1. ZrPt3 contact to Ga2AsSb(110): ML-DFT (r2SCAN) interface energy E_int 0.68 J/m2
2. NbRh on 4H-SiC(000-1): ML-DFT (r2SCAN) interface energy E_int 0.86 J/m2
3. Ta contact to AlN(000-1): ML-DFT (r2SCAN) interface energy E_int 2.11 J/m2
4. CaAg contact to GaN(0001): ML-DFT (r2SCAN) interface energy E_int 0.95 J/m2